Surrogate-model predictions

ML-estimated HSE06 gives Be on Sr's site next to Cl on O's site in tetragonal SrTiO3 in I4/mcm an association energy for Be_Sr(0) + Cl_O(+1) → Be_Sr–Cl_O(+1) of 0.63 eV.
surrogate HSE06 predicts that an extra Li atom between lattice sites immediately neighbouring Li at an interstitial site in germanium has a pair binding energy (Li_i(+1) + Li_i(+1) → Li_i–Li_i(+2)) of -0.24 eV.
estimated HSE06 gives the Si monovacancy immediately neighbouring one Al atom in place of a host Hf atom in HfSiO4 in I41/amd a reaction energy gain for Al_Hf(-1) + v_Si(-4) → Al_Hf–v_Si(-5) of -1.02 eV.
ML-HSE06 predicts that Cu substituting for Ga next to one Ti atom in place of a host Ga atom in β-Ga2O3 has a complex binding energy for total charge +1 of 0.25 eV.
ML-estimated HSE06 gives Ca in place of one Al atom paired with interstitial Cr in w-AlN a binding energy with pair and constituents neutral of 3.84 eV.
surrogate HSE06 gives the 1NN complex of Cu at an interstitial site with one F atom in an interstitial position in α-quartz SiO2 a stabilization energy of the pair in Cu_i(+1) + F_i(-1) → Cu_i–F_i(0) of 1.45 eV.
ML-estimated HSE06 gives Hf on B's site next to Si on B's site in h-BN in P63/mmc a stabilization energy of the pair in Hf_B(0) + Si_B(-1) → Hf_B–Si_B(-1) of 1.48 eV.
ML-HSE06 gives a Mg_Zn substitution paired with a hydrogen atom at an interstitial site in crystalline InGaZnO4, with Ga and Zn ordered in rows a pair binding energy at total charge +1 of 0.03 eV.